Neural-network predictions for materials that may not exist

According to ML-DFT-r2SCAN, LuTa$_{7}$O$_{19}$ [#188] (remark: without LO-TO splitting) has a top zone-centre optical mode of 970 1/cm.
At the ML-DFT-r2SCAN level, MgCu$_{3}$Al$_{2}$ [#123] (remark: without LO-TO splitting) shows a top zone-centre optical mode of 346 1/cm.
According to ML-DFT-r2SCAN, V$_{3}$Se$_{4}$ [#176] (remark: without LO-TO splitting) has a top zone-centre optical mode of 293 1/cm.
According to ML-DFT-r2SCAN, Rb$_{2}$Ca$_{2}$BeO$_{4}$ [#164] (remark: without LO-TO splitting) has a top zone-centre optical mode of 912 1/cm.
According to ML-PBEsol+U, Ba₃ZnIrO₆ [C2/c, no. 15] (remark: without LO-TO splitting) has a top zone-centre optical mode of 616 1/cm.
At the ML-r2SCAN+rVV10 level, ordered Cd$_{0.5}$Zn$_{0.5}$Se [#122] (remark: without LO-TO splitting) shows a top zone-centre optical mode of 218 1/cm.
According to ML-DFT-HSE06, ordered Si$_{0.75}$Sn$_{0.25}$O$_{2}$ [#3] (remark: without LO-TO splitting) has a top zone-centre optical mode of 1193 1/cm.
According to ML-DFT-r2SCAN, Ca$_{5}$Al$_{2}$Ge$_{2}$N$_{8}$ [#60] (remark: without LO-TO splitting) has a top zone-centre optical mode of 835 1/cm.